Th2Se5 in Pbcn, Br on Se's site
functional: an ML model of the study of a defect (r²SCAN, against HSE06's band edges)
remark: further charges may be stable
defect formation energy at mid-gap under the most favorable growth conditions: 1.01 eV

Hf2ZnO5 in Pbca, No. 61, Cl substitutional on O
functional: an ML model of the study of a defect (r²SCAN, against HSE06's band edges, with one trapped carrier's self-interaction removed)
remark: further charges may be stable
defect formation energy at mid-gap under the most favorable growth conditions: 1.19 eV

In6AsP5 in P31m, No. 157, Sn substitutional on P
functional: an ML model of the study of a defect (r²SCAN+rVV10, against HSE06's band edges)
remark: further charges may be stable
defect formation energy at mid-gap under the most favorable growth conditions: 1.07 eV

HgGa4Sb4Te in R3m, No. 160, H interstitial
functional: an ML model of the study of a defect (r²SCAN, against HSE06's band edges)
remark: further charges may be stable
defect formation energy at mid-gap under the most favorable growth conditions: 1.64 eV

CaYCuTeS2 in Cmcm, Sb on Te's site, in the growth that favours it most
functional: ML-r²SCAN+rVV10 with HSE06 band edges
remark: further charges may be stable
defect formation energy E^f for a mid-gap Fermi level: 1.24 eV

AgFeOSe in P4/nmm, No. 129, Ni interstitial
functional: an ML model of the study of a defect (r²SCAN, against HSE06's band edges)
remark: further charges may be stable
defect formation energy at mid-gap under the most favorable growth conditions: 1.74 eV

Zn3O2S in Cc, No. 9, N substitutional on O, at the defect's most favorable μ limit
functional: ML-r²SCAN with HSE06 band edges
remark: further charges may be stable
defect formation energy E^f for a mid-gap Fermi level: 2.17 eV

Zn2TeO4 in I-42d, No. 122, Sb substitutional on Te
functional: an ML model of the study of a defect (r²SCAN, against HSE06's band edges)
remark: further charges may be stable
defect formation energy at mid-gap under the most favorable growth conditions: 1.01 eV

MoSi2N4 in R3m, No. 160, O substitutional on N
functional: an ML model of the study of a defect (r²SCAN+rVV10, against HSE06's band edges)
remark: further charges may be stable
defect formation energy at mid-gap under the most favorable growth conditions: 0.98 eV

CdAlSbS in R3m, No. 160, H interstitial, at the defect's most favorable μ limit
functional: ML-r²SCAN+rVV10 with HSE06 band edges
remark: further charges may be stable
defect formation energy E^f for a mid-gap Fermi level: 1.56 eV

LaCuO2 in R-3m, No. 166, N interstitial, at the defect's most favorable μ limit
functional: ML-r²SCAN with HSE06 band edges
remark: further charges may be stable
defect formation energy E^f for a mid-gap Fermi level: 4.33 eV

CuAlSnSe4 in I-4, No. 82, Mg substitutional on Cu, at the defect's most favorable μ limit
functional: ML-r²SCAN+rVV10 with HSE06 band edges
remark: further charges may be stable
defect formation energy E^f for a mid-gap Fermi level: 0.42 eV